Estimated by a model fitted to DFT

formula, method, remark, ideal work of separation [J/m2]
Ta2Ni(101)/magnesium silicon nitride (100) interface, ML-predicted r2SCAN+rVV10, this method failed a lab check: work of separation, 2.94
pentamolybdenum trisilicide (101)/ScPt3(111) interface, ML-predicted r2SCAN+rVV10, -, 4.16
Zr3O(11-23)/erbium antimonide (100) interface, ML-predicted r2SCAN+rVV10, -, 2.39
Cmcm Hf3AlN(001) on C2/m NiPS3(001), ML-predicted r2SCAN+rVV10, this method failed a lab check: work of separation, 2.64
zirconium silicon sulfide (001)/zinc aluminate (100) interface, ML-predicted r2SCAN+rVV10, this method failed a lab check: work of separation, 1.36
niobium carbide (100)/PrHg(110) interface, ML-predicted r2SCAN+rVV10, -, 1.94
Pm-3m PbTiO3(110) on Pa-3 PtP2(100), ML-predicted r2SCAN+rVV10, -, 1.26
P21/m In6S7(101) on Pm-3m SrTiO3(110), ML-predicted r2SCAN+rVV10, -, 0.61
ZrNi3(10-10)/ruthenium(10-10) interface, ML-predicted r2SCAN+rVV10, -, 5.8
iron rhodium (100)/dizirconium silicide (211) interface, ML-predicted r2SCAN+rVV10, -, 3.71
holmium monotelluride (100)/lutetium orthovanadate (110) interface, ML-predicted r2SCAN+rVV10, this method failed a lab check: work of separation, 0.89
P63/mmc MgMoN2(0001) on P63/mmc Na3P(10-10), ML-predicted r2SCAN+rVV10, -, 1.42
Cu3Au(111) on Al2O3(0001) (corundum structure), ML-predicted r2SCAN+rVV10, this method failed a lab check: a work of adhesion's change between two substrates, 1.29
Nb2B3(010)/Ca3SnO(110) interface, ML-predicted r2SCAN+rVV10, this method failed a lab check: work of separation, 1.32
molybdenum diselenide (0001)/gold(I) bromide (001) interface, ML-predicted r2SCAN+rVV10, -, 0.23
PrHg(110)/gadolinium scandate (100) interface, ML-predicted r2SCAN+rVV10, this method failed a lab check: work of separation, 1.65